Sn-Ag-Au-Ga compound SnAgAuGa (F-43m) | ML-r2SCAN | product of resistivity and mean free path: 9.9 ×10⁻¹⁶ Ω m²